According to ML-r²SCAN and r²SCAN+rVV10, BaLuCuTe2S (Cmcm) has a total (electronic + ionic) dielectric constant of 15.3.